Estimates for ideal, clean interfaces

WP2(021) [Cmc21] with a RuO2(110) [P42/mnm] overlayer by ML-predicted r²SCAN+rVV10 → work of separation 1.97 J/m²
AlSb(111)A [F-43m] with a CuI(111)B [F-43m] overlayer by ML-predicted r²SCAN+rVV10 → work of separation 0.88 J/m²
K2Te(111) [Fm-3m] with a ZrS2(0001) [P-3m1] overlayer by ML-predicted r²SCAN+rVV10 → work of separation 0.26 J/m²
Pm-3m HfIr3(110) on Cmcm Sr2Ta2O7(010) by ML-predicted r²SCAN+rVV10 (remark: this method failed a lab check: work of separation) → work of separation 1.74 J/m²